{"compound": "C32H26Cl2O2S4", "space_group": "No. 2", "method": "ML-r²SCAN+rVV10", "effective hole mass [m₀]": 7.5}
{"compound": "C16H19N2Sb", "space_group": "No. 2", "method": "ML-r²SCAN+rVV10", "effective hole mass [m₀]": 6.7}
{"compound": "Cr2LiP3O9·4H2O", "space_group": "No. 2", "method": "ML-DFT-r2SCAN", "effective hole mass [m₀]": 28.3}
{"compound": "InO18Rh5WY4", "space_group": "No. 102", "method": "ML-DFT-r2SCAN", "effective hole mass [m₀]": 4.0}
{"compound": "SSe15Sr6Y6", "space_group": "No. 2", "method": "ML-DFT-r2SCAN", "effective hole mass [m₀]": 1.54}
{"compound": "Ag2F2PoSeSr2", "space_group": "No. 99", "method": "ML-DFT-r2SCAN", "effective hole mass [m₀]": 0.59}
{"compound": "AlAg7GeMo3Se16", "space_group": "P21/c", "method": "ML-r²SCAN+rVV10", "effective hole mass [m₀]": 1.71}
{"compound": "C3H12O3N", "space_group": "No. 62", "method": "ML-r²SCAN+rVV10", "effective hole mass [m₀]": 10.7}
{"compound": "K3NbS4", "space_group": "Pnma", "method": "ML-r²SCAN+rVV10", "effective hole mass [m₀]": 2.70}
{"compound": "AgBiO14TiV4", "space_group": "No. 35", "method": "ML-r²SCAN+rVV10, without spin-orbit coupling, averaged at 300 K, over all directions", "average hole effective mass [m₀]": 10.0}
{"compound": "BSbSe3", "space_group": "No. 162", "method": "ML-r²SCAN+rVV10", "effective hole mass [m₀]": 0.48}
{"compound": "BaLaCuTe2Se", "space_group": "Cmcm", "method": "ML-r²SCAN+rVV10", "effective hole mass [m₀]": 0.79}
{"compound": "BiLi4S8Y3", "space_group": "No. 166", "method": "ML-DFT-r2SCAN", "effective hole mass [m₀]": 0.80}
{"compound": "BaPbOTe", "space_group": "C2/m", "method": "ML-DFT-r2SCAN", "effective hole mass [m₀]": 0.85}
{"compound": "K2O6TaV", "space_group": "No. 62", "method": "ML-DFT-r2SCAN", "effective hole mass [m₀]": 5.4}
{"compound": "Co9Cu3O16", "space_group": "No. 8", "method": "ML-r²SCAN+U", "effective hole mass [m₀]": 7.7}
{"compound": "As2K2NpO11Tl", "space_group": "No. 225", "method": "ML-r²SCAN+U", "effective hole mass [m₀]": 4.7}
{"compound": "Ag2Na2PuTe4", "space_group": "No. 5", "method": "ML-r²SCAN+rVV10", "effective hole mass [m₀]": 1.05}
{"compound": "BLiN4Si2", "space_group": "No. 2", "method": "ML-DFT-r2SCAN", "effective hole mass [m₀]": 1.76}
{"compound": "LaYO3", "space_group": "R-3c", "method": "ML-DFT-r2SCAN", "effective hole mass [m₀]": 1.44}
{"compound": "Cd2O8Ti3", "space_group": "No. 186", "method": "ML-DFT-r2SCAN", "effective hole mass [m₀]": 4.1}
{"compound": "C10H32CoN6O16S2", "space_group": "No. 2", "method": "ML-r²SCAN+U", "effective hole mass [m₀]": 22.3}
{"compound": "CsLiPdS3", "space_group": "No. 11", "method": "ML-DFT-r2SCAN", "effective hole mass [m₀]": 2.12}
{"compound": "KAgSO4", "space_group": "P31c", "method": "ML-DFT-r2SCAN", "effective hole mass [m₀]": 3.5}